Machine-learning estimates, not calculations

Task: estimate the ML-HSE06 result for a nearest-neighbor pair of an extra, interstitial Cu atom and Zn at a Si site in α-quartz SiO2 (P3221).
Answer: pair binding energy for a Fermi level at mid-gap 2.93 eV

Q: What does estimated HSE06 give for mobile interstitial Cr [+1] in quartz-type GeO2?
A: The rate-limiting migration barrier is 0.33 eV.

Q: What does estimated HSE06 give for a nearest-neighbor pair of a Mn interstitial and substitutional Sn on the Si sublattice in diamond cubic Si (Fd-3m)?
A: The binding energy in the neutral charge state is 0.1 eV.

Task: estimate the ML-HSE06 result for the La_Hf substitutional defect next to Li at a site normally held by Hf in polar orthorhombic HfO2.
Answer: complex binding energy, La_Hf(-1) + Li_Hf(-1) → La_Hf–Li_Hf(-2) 0.76 eV